Machine-learning estimates, not calculations

- HfSiO4 (I41/amd), Ag on Si's site next to Zr on Hf's site: ML-HSE06 (remark: shallow levels aren't counted) -2/-3 charge-state transition energy above the VBM 2.81 eV
- monoclinic HfO2, complex of tellurium on the oxygen site and a potassium atom at an interstitial site: ML-estimated HSE06 (remark: shallow levels aren't counted) +3/+1 ionization level above the VBM 1.83 eV
- wurtzite GaN, nearest-neighbour configuration of the V_Ga defect and one Li atom in an interstitial position: surrogate HSE06 (remark: shallow levels aren't counted) location of ε(+1/0) above the valence band edge 0.67 eV
- 4H-SiC, complex of an Al_C substitution and a Li atom at an interstitial site: ML-predicted HSE06 (remark: shallow levels aren't counted) +1/0 level, VBM-referenced 0.94 eV
- orthorhombic Si2N2O, nearest-neighbor pair of Na at a Si site and substitutional F on the O sublattice: ML-estimated HSE06 (remark: shallow levels aren't counted) -1/-2 level relative to the VBM 2.33 eV
- SiGe, ordered as zinc blende (the real alloy is random), first-neighbour pair formed by Bi substituting for Ge and the P-on-Ge substitution: surrogate HSE06 (remark: shallow levels aren't counted) transition level above valence band (+1/0) 0.9 eV
- bixbyite In2O3, C_O-Li_i pair: ML-HSE06 (remark: shallow levels aren't counted) +3/+1 charge-state transition energy above the VBM 2.32 eV
- zinc-blende ZnS, N-on-S substitution adjacent to one C atom in an interstitial position: estimated HSE06 (remark: shallow levels aren't counted) transition level above valence band (0/-1) 2.05 eV